# ML estimates

Na4SrNi3F12 [R-3m] by ML-r²SCAN+U (remark: without LO-TO splitting) → highest Γ-point phonon frequency 510 cm^-1
AgGa13TiSc2Mg [#1] by ML-r2SCAN (remark: without LO-TO splitting) → highest Γ-point phonon frequency 281 cm^-1